Surrogate-model predictions

* tetragonal TiH₂ (101) on tetragonal Zr₂Si (101): estimated r2SCAN+rVV10 work of separation (WoS) 2.25 J m⁻²
* I4/mmm NbPd3(101) on R-3c InBO3(10-11): estimated r2SCAN+rVV10 (remark: this method failed a lab check: work of separation) work of separation (WoS) 2.82 J m⁻²
* P21/c BaO2H2(001) on I4/mcm AgAuF4(112): estimated r2SCAN+rVV10 work of separation (WoS) 0.87 J m⁻²
* Pm-3m TbZn(111) on Fm-3m PbSe(100): estimated r2SCAN+rVV10 (remark: this method failed a lab check: work of separation) work of separation (WoS) 2.12 J m⁻²
* cubic CoSi₂ (111) on cubic Rb₂TeCl₆ (111): estimated r2SCAN+rVV10 (remark: this method failed a lab check: work of separation) work of separation (WoS) 0.35 J m⁻²
* cubic Pd₃Sn (111) on Fe2P-type Pd₂Si (11-21): estimated r2SCAN+rVV10 work of separation (WoS) 2.93 J m⁻²
* CuZn(110) on TaN-ended TaN(11−21) (ε-TaN structure): estimated r2SCAN+rVV10 (remark: this method has passed no lab check, and failed one on pairs that react) interfacial cleavage energy 2.47 J m⁻²
* Fm-3m ZrC(100) on P63mc ZnO(10-10): estimated r2SCAN+rVV10 (remark: this method failed a lab check: work of separation) work of separation (WoS) 1.73 J m⁻²
* orthorhombic FeAl₆ (100) on cubic BN (110): estimated r2SCAN+rVV10 (remark: this method failed a lab check: work of separation) work of separation (WoS) 1.52 J m⁻²
* tetragonal TaTe₄ (100) on tetragonal Ni₃P (110): estimated r2SCAN+rVV10 work of separation (WoS) 1.01 J m⁻²
* tetragonal NbP (101) on α-Ge₃N₄ (10-10): estimated r2SCAN+rVV10 (remark: this method failed a lab check: work of separation) work of separation (WoS) 2.09 J m⁻²
* orthorhombic IrGe (101) on rhombohedral KNdTe₂ (10-11): estimated r2SCAN+rVV10 (remark: this method failed a lab check: work of separation) work of separation (WoS) 1 J m⁻²
* Fddd TiSi2(010) on P-6m2 LiPd(0001): estimated r2SCAN+rVV10 work of separation (WoS) 3.38 J m⁻²
* rhombohedral AgInO₂ (01-12) on tetragonal Bi₂O₂Se (112): estimated r2SCAN+rVV10 work of separation (WoS) 0.87 J m⁻²
* orthorhombic GeSe (001) on orthorhombic K₂PtS₂ (011): estimated r2SCAN+rVV10 work of separation (WoS) 0.32 J m⁻²
* P63/mmc NbSe2(0001) on Cmcm Pd3Te2(110): estimated r2SCAN+rVV10 work of separation (WoS) 0.69 J m⁻²